At the ML-r2SCAN level, paired B-on-Ga and Ga-on-B antisites in GaBO₃ in R3̄c (charge: 0) shows a formation energy of a pair of neighbouring anti-site defects of 4.59 eV. At the ML-r2SCAN level, paired Sb-on-Cs and Cs-on-Sb antisites in CsSc₂SbO₆ in R3̄ (charge: 0) shows a formation energy of a pair of neighbouring anti-site defects of 5.62 eV. According to ML-r2SCAN, paired Hg-on-Be and Be-on-Hg antisites in HgBe₄TeSe₃ in P1̄ (charge: 0) has a formation energy of a pair of neighbouring anti-site defects of 1.07 eV. At the ML-r²SCAN+rVV10 level, paired O-on-Se and Se-on-O antisites in MoSeO in P6̄m2 (charge: 0) shows a formation energy of a pair of neighbouring anti-site defects of 0.32 eV. At the ML-r2SCAN level, Hg and Pd on each other's sites in PdEr3Hg2 in Cmmm (charge: 0) shows a formation energy of a pair of neighbouring anti-site defects of 0.01 eV. At the ML-r2SCAN level, C and O on each other's sites in SnCO3 in Pnma (charge: 0) shows a formation energy of a pair of neighbouring anti-site defects of 8.08 eV. At the ML-r2SCAN level, paired Al-on-Si and Si-on-Al antisites in AlSiO₂N in Cc (charge: 0) shows a formation energy of a pair of neighbouring anti-site defects of 1.21 eV. According to ML-r2SCAN, paired K-on-Er and Er-on-K antisites in KErTe₂ in R3̄m (charge: 0) has a formation energy of a pair of neighbouring anti-site defects of 1.81 eV. According to ML-r2SCAN, paired Cu-on-Cr and Cr-on-Cu antisites in spinel CuCr₂S₄ (charge: 0) has a formation energy of a pair of neighbouring anti-site defects of 1.37 eV. At the ML-r2SCAN level, paired Mo-on-Ti and Ti-on-Mo antisites in MoTiSi in Pnma (charge: 0) shows a formation energy of a pair of neighbouring anti-site defects of 0.62 eV. According to ML-r2SCAN, paired Ta-on-Ti and Ti-on-Ta antisites in TiTa₄₄B₉₀ in C2/m (charge: 0) has a formation energy of a pair of neighbouring anti-site defects of -0.21 eV. At the ML-r2SCAN level, paired Rh-on-Ru and Ru-on-Rh antisites in MnRuRhTi in F4̄3m (charge: 0) shows a formation energy of a pair of neighbouring anti-site defects of -0.17 eV. According to ML-r2SCAN, paired Ba-on-Se and Se-on-Ba antisites in Ba₂₁OSe₆S₈F₁₂ in P3̄1m (charge: 0) has a formation energy of a pair of neighbouring anti-site defects of 6.95 eV. At the ML-r2SCAN level, paired Mg-on-Ti and Ti-on-Mg antisites in MgGa₂TiO₆ in P2/c (charge: 0) shows a formation energy of a pair of neighbouring anti-site defects of 0.57 eV. According to ML-r²SCAN+rVV10, Cd and Hg on each other's sites in HgCdTe2 in R3m (charge: 0) has a formation energy of a pair of neighbouring anti-site defects of 0.00 eV. According to ML-r2SCAN, paired Zr-on-Ti and Ti-on-Zr antisites in ZrTiWO₇ in I4₁/a (charge: 0) has a formation energy of a pair of neighbouring anti-site defects of 0.62 eV. According to ML-r2SCAN, paired C-on-Sn and Sn-on-C antisites in Ti₄SnC₂Sb in P4₂/mmc (charge: 0) has a formation energy of a pair of neighbouring anti-site defects of 4.27 eV. At the ML-r2SCAN level, Ni and Fe on each other's sites in CrFeNi2Au5 in Cmcm (charge: 0) shows a formation energy of a pair of neighbouring anti-site defects of -0.05 eV. According to ML-r2SCAN, Fe and P on each other's sites in FeP in Pnma (charge: 0) has a formation energy of a pair of neighbouring anti-site defects of 4.68 eV. At the ML-r²SCAN+rVV10 level, paired Mn-on-Cs and Cs-on-Mn antisites in Cs₂MnS₂ in Ibam (charge: 0) shows a formation energy of a pair of neighbouring anti-site defects of 3.32 eV. According to ML-r2SCAN, paired Ir-on-Zr and Zr-on-Ir antisites in ZrIr₄ in Pnma (charge: 0) has a formation energy of a pair of neighbouring anti-site defects of 2.12 eV. At the ML-r2SCAN level, paired Te-on-Hg and Hg-on-Te antisites in HgBe₄Te₄S in R3m (charge: 0) shows a formation energy of a pair of neighbouring anti-site defects of 3.29 eV. According to ML-r2SCAN, paired Bi-on-Sr and Sr-on-Bi antisites in Sr₂Bi₂O₇ in Imma (charge: 0) has a formation energy of a pair of neighbouring anti-site defects of 3.09 eV. At the ML-r²SCAN+rVV10 level, paired Zn-on-Mg and Mg-on-Zn antisites in MgZnTe₂ in I4̄2d (charge: 0) shows a formation energy of a pair of neighbouring anti-site defects of 0.04 eV. According to ML-r2SCAN, paired Ni-on-Na and Na-on-Ni antisites in Na₂Sr₆Ni in Fm3̄m (charge: 0) has a formation energy of a pair of neighbouring anti-site defects of 1.08 eV. At the ML-r2SCAN level, paired Co-on-Si and Si-on-Co antisites in TiCo₂Si₂ in I4/mmm (charge: 0) shows a formation energy of a pair of neighbouring anti-site defects of 2.45 eV. At the ML-r2SCAN level, paired Ga-on-Ta and Ta-on-Ga antisites in D022 TaGa₃ (charge: 0) shows a formation energy of a pair of neighbouring anti-site defects of 3.16 eV. At the ML-r2SCAN level, Re and Pt on each other's sites in RePt in C2/c (charge: 0) shows a formation energy of a pair of neighbouring anti-site defects of 0.87 eV. At the ML-r²SCAN+rVV10 level, paired P-on-In and In-on-P antisites in InPO₄ in P2₁/m (charge: 0) shows a formation energy of a pair of neighbouring anti-site defects of 4.61 eV. According to ML-r2SCAN, Mn and As on each other's sites in CrMnAs in F-43m (charge: 0) has a formation energy of a pair of neighbouring anti-site defects of 2.64 eV. According to ML-r²SCAN+rVV10, paired Mn-on-Ba and Ba-on-Mn antisites in BaMn₂Sb₂ in P3̄m1 (charge: 0) has a formation energy of a pair of neighbouring anti-site defects of 3.53 eV. According to ML-r2SCAN, paired Ga-on-Mn and Mn-on-Ga antisites in Mn₃Ga in Cmcm (charge: 0) has a formation energy of a pair of neighbouring anti-site defects of 0.51 eV.